crystal, space group, system, method, valence band maximum below the vacuum level [eV]
sodium silver sulfide (NaAgS₃), C2/c, (010) slab, ML-r²SCAN, 4.72